Compound, Method, Remark, Density [g/cm³]
"TeAlLuOxNy glass (Te:Al:Lu = 79:13:8, O:N = 50:50)", ML-r²SCAN+rVV10, a learned potential made the glass, 5.28
amorphous Zr54Si30Al16, ML-r²SCAN, a learned potential made the glass, 5.35